- CaZnS2 (P2/c), temperature: 300: ML-r2SCAN+rVV10 κL (avg., isotopically pure, 300 K, r2SCAN-BTE) 1.99 W/mK
- LiCa2C3H (No. 127): ML-r²SCAN κL (avg., isotopically pure, 300 K, r2SCAN-BTE) 5.3 W/mK
- Ga12ZnCs4Sb6P4 (No. 8): ML-r²SCAN κL (avg., isotopically pure, 300 K, r2SCAN-BTE) 3.07 W/mK
- GaMgTlTe3 (No. 8): ML-r2SCAN+rVV10 κL (avg., isotopically pure, 300 K, r2SCAN-BTE) 0.58 W/mK